Learned estimates of DFT results (not calculations).

## I4/m Ba2CaWO6(112) with a Fm-3m TiN(100) overlayer, fit 3
ML-r2SCAN+rVV10 results
potential step due to the interface dipole: -0.1 eV

## Immm LiC(011) with a Fd-3m SrPd2(110) overlayer
ML-r2SCAN+rVV10 results
potential step due to the interface dipole: 1.2 eV

## I-42d CuGaSe2(101) with a Fm-3m Al(110) overlayer, fit 2
ML-r2SCAN+rVV10 results
potential step due to the interface dipole: -0.5 eV

## Fm-3m Cs2SnCl6(100) with an Ia-3 Mg3P2(110) overlayer
ML-r2SCAN+rVV10 results
potential step due to the interface dipole: 1.7 eV

## Pm-3m BaZrO3(100) with a F-43m HoAuSn(110) overlayer
ML-r2SCAN+rVV10 results
potential step due to the interface dipole: 1.7 eV

## C2/c LuNbO4(22-1) on P-4m2 InGaAs2(100) [zincblende (110)]
ML-r2SCAN+rVV10 results
potential step due to the interface dipole: -0.2 eV

## Cmcm La3TaO7(001) with a P63mc BeO(0001)A overlayer
ML-r2SCAN+rVV10 results
potential step due to the interface dipole: 0.7 eV

## Fm-3m NaI(100) with a P42/mnm MgF2(100) overlayer
ML-r2SCAN+rVV10 results
potential step due to the interface dipole: 0.5 eV

## P-3m1 BaMg2P2(0001) on 4H SiC(10-10)
ML-r2SCAN+rVV10 results
potential step due to the interface dipole: -1.8 eV

## F-43m LiZnP(110) on Pna21 BeSiN2(100)
ML-r2SCAN+rVV10 results
potential step due to the interface dipole: -0.8 eV

## P43212 ZnP2(001) with a Fm-3m HoTe(100) overlayer
ML-r2SCAN+rVV10 results
potential step due to the interface dipole: -0.6 eV

## Fm-3m Pd(100) on Pnma Li3PO4(100)
ML-r2SCAN+rVV10 results
potential step due to the interface dipole: 1.3 eV

## P-421m BaTe3(100) with a Fm-3m CaF2(110) overlayer
ML-r2SCAN+rVV10 results
potential step due to the interface dipole: -0.7 eV

## Fd-3m Ca2Ta2O7(100) with a P-3m1 Sc2C(0001) overlayer
ML-r2SCAN+rVV10 results
potential step due to the interface dipole: 0.3 eV

## Fddd BaAu2P4(011) with a Cmcm BaPdS2(110) overlayer
ML-r2SCAN+rVV10 results
potential step due to the interface dipole: -1.5 eV

## P41212 SiO2(101) with a P42/mnm MoO2(100) overlayer
ML-r2SCAN+rVV10 results
potential step due to the interface dipole: -1.3 eV

## Fm-3m ZrO2(111) with a F-43m BN(110) overlayer
ML-r2SCAN+rVV10 results
potential step due to the interface dipole: 1.3 eV

## I-42m Zr3GeO8(101) with a Fm-3m SnF3(110) overlayer
ML-r2SCAN+rVV10 results
potential step due to the interface dipole: 1.4 eV

## P-3m1 TiS2(0001) with an I-42d CdSnP2(110) overlayer
ML-r2SCAN+rVV10 results
potential step due to the interface dipole: -0.8 eV

## Pm-3m CsCl(110) with a Pca21 HfO2(100) overlayer
ML-r2SCAN+rVV10 results
potential step due to the interface dipole: 2.0 eV

## Fm-3m NaBr(110) with a P-3m1 MgO2H2(0001) overlayer
ML-r2SCAN+rVV10 results
potential step due to the interface dipole: -1.6 eV

## R-3m SmSI(0001) with a Pm-3m HfIr3(111) overlayer
ML-r2SCAN+rVV10 results
potential step due to the interface dipole: 1.0 eV

## Cmc21 Sr2Nb2O7(010) with a P21/c Ba3As14(010) overlayer
ML-r2SCAN+rVV10 results
potential step due to the interface dipole: 0.5 eV

## R-3m GeSb2Te4(0001) on P-3m1 SnS2(0001)
ML-r2SCAN+rVV10 results
potential step due to the interface dipole: -0.5 eV